# Learned estimates of DFT results for materials that may not exist

Cu3Ta2O8 (space group P-1); ML-r²SCAN (remark: without LO-TO splitting); highest-frequency Γ mode without LO–TO splitting: 831 cm-1
LiB3O5 (space group Pna21); ML-r²SCANh (remark: without LO-TO splitting); highest-frequency Γ mode without LO–TO splitting: 1559 cm-1
monoclinic Pt6Co7V9 (space group C2/m, monoclinic); ML-r²SCAN (remark: without LO-TO splitting); highest-frequency Γ mode without LO–TO splitting: 307 cm-1
Mg2InTaO6 (space group Fd-3m); ML-r²SCAN (remark: without LO-TO splitting); highest-frequency Γ mode without LO–TO splitting: 829 cm-1
rhombohedral AlFeO2 (space group R-3m, rhombohedral); ML-r²SCAN (remark: without LO-TO splitting); highest-frequency Γ mode without LO–TO splitting: 710 cm-1
monoclinic SnCu8Ca15GeN16 (space group Cc, monoclinic); ML-r²SCANh (remark: without LO-TO splitting); highest-frequency Γ mode without LO–TO splitting: 745 cm-1
NASICON-type SrTi4P6O24; ML-r²SCAN (remark: without LO-TO splitting); highest-frequency Γ mode without LO–TO splitting: 1230 cm-1
La2MgTe4 (space group I-42d); ML-r²SCAN+rVV10 (remark: without LO-TO splitting); highest-frequency Γ mode without LO–TO splitting: 208 cm-1
tetragonal BaSbCuSe3 (space group P4mm, tetragonal); ML-r²SCAN+rVV10 (remark: without LO-TO splitting); highest-frequency Γ mode without LO–TO splitting: 206 cm-1
monoclinic Pd3LaCs6Br20 (space group P21/m, monoclinic); ML-r²SCAN+rVV10 (remark: without LO-TO splitting); highest-frequency Γ mode without LO–TO splitting: 258 cm-1
monoclinic AlZn2AgS4 (space group P21/c, monoclinic); ML-r²SCAN+rVV10 (remark: without LO-TO splitting); highest-frequency Γ mode without LO–TO splitting: 465 cm-1
Li2FeTiO4 (space group Cc); ML-r²SCAN+U (remark: without LO-TO splitting); highest-frequency Γ mode without LO–TO splitting: 669 cm-1
trigonal Tl6Ti2Hf7 (space group P-3c1, trigonal); ML-r²SCAN (remark: without LO-TO splitting); highest-frequency Γ mode without LO–TO splitting: 216 cm-1
tetragonal CuBiTeO6 (space group P42nm, tetragonal); ML-r²SCAN+U (remark: without LO-TO splitting); highest-frequency Γ mode without LO–TO splitting: 689 cm-1
cubic UPtCa2O6 (space group Fm-3m, cubic); ML-r²SCAN+U (remark: without LO-TO splitting); highest-frequency Γ mode without LO–TO splitting: 748 cm-1
cooperite (PtS); ML-r²SCAN+rVV10 (remark: without LO-TO splitting); highest-frequency Γ mode without LO–TO splitting: 474 cm-1
tetragonal NiLa2O4 (space group I4/mmm, tetragonal); ML-r²SCAN+U (remark: without LO-TO splitting); highest-frequency Γ mode without LO–TO splitting: 663 cm-1
triclinic TiLa8Sr2Si5O26 (space group P1, triclinic); ML-r²SCAN (remark: without LO-TO splitting); highest-frequency Γ mode without LO–TO splitting: 985 cm-1
tetragonal Al4Cs2SiP6 (space group P-4m2, tetragonal); ML-r²SCAN (remark: without LO-TO splitting); highest-frequency Γ mode without LO–TO splitting: 486 cm-1
cubic IrAl3 (space group Pm-3m, cubic); ML-r²SCAN (remark: without LO-TO splitting); highest-frequency Γ mode without LO–TO splitting: 381 cm-1
monoclinic V2Y4SbAsO16 (space group P21/c, monoclinic); ML-r²SCAN (remark: without LO-TO splitting); highest-frequency Γ mode without LO–TO splitting: 907 cm-1
tetragonal YPbCsF6 (space group I4mm, tetragonal); ML-PBE0 (remark: without LO-TO splitting); highest-frequency Γ mode without LO–TO splitting: 440 cm-1
K4Ti2Mn3As3Cl25 (space group P312); ML-r²SCAN+U+rVV10 (remark: without LO-TO splitting); highest-frequency Γ mode without LO–TO splitting: 355 cm-1
orthorhombic GaMnLiO4 (space group Imma, orthorhombic); ML-r²SCAN+U (remark: without LO-TO splitting); highest-frequency Γ mode without LO–TO splitting: 713 cm-1